Machine-learning estimates, not calculations

Q: What does ML-estimated HSE06 give for N_i-V_O in monoclinic HfO2 [P21/c, monoclinic] (remark: shallow levels aren't counted)?
A: The (5+/4+) thermodynamic transition level above the valence band edge is 0.64 eV.

Q: What does ML-HSE06 give for Sr_Zr-Na_Zr in ordered Hf0.5Zr0.5O2 [Pc, monoclinic] (ordered alloy structure) (remark: shallow levels aren't counted)?
A: The (1+/0) thermodynamic transition level above the valence band edge is 0.71 eV.